# Learned estimates of DFT results for possibly hypothetical materials (not calculations)

Crystal & Space group & System & Theory & Result \\
\hline
Ca3Ge2Pb2O7 & Pc & - & ML-DFT (r2SCAN) & bulk modulus 54 GPa \\
Mo2AgSbO8 & P-3 & - & ML-DFT (r2SCAN) & mean lattice thermal conductivity with one isotope of each element at 300 K by the Boltzmann equation in r2SCAN 0.67 W/(m K) \\
Y2NiPt4Ge3 & P-4m2 & (112) surface & ML-DFT (r2SCAN) & work function 4.25 eV \\
Cd3Na2Ge3O10 & C2/c & - & ML-DFT (r2SCAN) & shear modulus 30.7 GPa \\